Machine-learning estimates, not calculations

[ML-estimated r2SCAN+rVV10] Pb(111) [Fm-3m] with an YMg(111) [Pm-3m] overlayer: work of separation = 1.98 J/m²
[ML-estimated r2SCAN+rVV10] Co2B(211) [I4/mcm] with a TaSb2(10-1) [C2/m] overlayer: work of separation = 2.19 J/m²
[ML-estimated r2SCAN+rVV10] YGe(001) [Cmcm] with an YB4(100) [P4/mbm] overlayer: work of separation = 2.01 J/m²
[ML-estimated r2SCAN+rVV10] CoB(001) [Pnma] with a PtGe(001) [Pnma] overlayer: work of separation = 3.25 J/m²
[ML-estimated r2SCAN+rVV10] MgGeAs2(110) [I-42d] with a Zr5Al3C(10-10) [P6_3/mcm] overlayer (remark: this method failed a lab check: work of separation): work of separation = 2.21 J/m²
[ML-estimated r2SCAN+rVV10] NdS(100) [Fm-3m] with a Ti3InN(100) [Pm-3m] overlayer: work of separation = 2.15 J/m²
[ML-estimated r2SCAN+rVV10] Na2Se(111) [Fm-3m] with an Y5Si3(0001) [P6_3/mcm] overlayer (remark: this method failed a lab check: work of separation): work of separation = 1.02 J/m²
[ML-estimated r2SCAN+rVV10] Ca2PI(0001) [R-3m] with a Ba2ZnBi2(010) [Ibam] overlayer: work of separation = 0.27 J/m²
[ML-estimated r2SCAN+rVV10] Mg(10-11) [P6_3/mmc] with a NbN(100) [Fm-3m] overlayer: work of separation = 1.71 J/m²
[ML-estimated r2SCAN+rVV10] P63/mmc Ti3AlC2(0001) on Immm CsS(010) (remark: this method failed a lab check: work of separation): work of separation = 1.71 J/m²
[ML-estimated r2SCAN+rVV10] Pnma PtSi(100) on Pm-3m BaZrO3(100) (remark: this method failed a lab check: work of separation): work of separation = 1.98 J/m²
[ML-estimated r2SCAN+rVV10] SrHg(111) [Pm-3m] with a MnGa(001) [P4/mmm] overlayer: work of separation = 1.97 J/m²
[ML-estimated r2SCAN+rVV10] Ag2F(01-11) [P-3m1] with a Sn(100) [I4_1/amd] overlayer: work of separation = 1.27 J/m²
[ML-estimated r2SCAN+rVV10] NbIr(100) [P4/mmm] with a SrNbO3(100) [Pnma] overlayer: work of separation = 3.45 J/m²
[ML-estimated r2SCAN+rVV10] LiTl(111) [Pm-3m] with an YNi2(111) [Fd-3m] overlayer: work of separation = 2.4 J/m²
[ML-estimated r2SCAN+rVV10] SrPd2(111) [Fd-3m] with a ScPt(110) [Pm-3m] overlayer: work of separation = 2.22 J/m²